formula	symmetry	method	remark	result
a-Hf20.8Al15.1O64.2	-	ML-r2SCAN meta-GGA	a learned potential made the glass	low-frequency dielectric constant 15.0
Ac2CdMnO6	C2/m	ML-r2SCAN+U	-	shear modulus 48.8 GPa
rhombohedral RbScO2	R-3m, No. 166	an ML model of an optimally tuned hybrid with spin-orbit coupling	-	predicted band gap 5.94 eV
PbCd(CO3)2	C2	ML-HSE06 hybrid DFT	-	predicted band gap 5.04 eV